ML estimates for possibly hypothetical materials

Calculations on the Ir(111)–ML SnSe2 interface with ML-r²SCAN+rVV10 yield a W_ad (unrelaxed) of 2.80 J/m2.